Machine-learning estimates, not calculations

Q: What does ML-estimated r2SCAN+rVV10 give for Pb(100)/KYS2(0001) (remark: this method failed a lab check: work of separation)?
A: The work of separation is 0.2 J/m².

Task: estimate the ML-estimated r2SCAN+rVV10 result for Mo(110)/ZnTe(100) (remark: this method failed a lab check: work of separation).
Answer: work of separation 2.1 J/m²

Q: What does ML-estimated r2SCAN+rVV10 give for Ni(110)/Cu2CdGeTe4(001) (remark: this method failed a lab check: work of separation)?
A: The work of separation is 1.9 J/m².

Task: estimate the ML-estimated r2SCAN+rVV10 result for P63/mmc MoS2(0001) on R-3 Y6WO12(11-20).
Answer: work of separation 0.4 J/m²